# Surrogate-model predictions for materials that may not exist

## ZnGa₂Ni [C2/m, monoclinic]
ML-r²SCAN results
resistivity times mean free path along worst axis: 17 ×10⁻¹⁶ Ω m²

## Sr9Ca3Al6Au8 [Cm]
ML-r²SCAN results
resistivity times mean free path along worst axis: 59 ×10⁻¹⁶ Ω m²

## MnAg2Au6 [C2/m]
ML-r²SCAN results
resistivity times mean free path along worst axis: 16 ×10⁻¹⁶ Ω m²

## Fe₄Nb₅P₄ [I4/m, tetragonal]
ML-r²SCAN results
resistivity times mean free path along worst axis: 31 ×10⁻¹⁶ Ω m²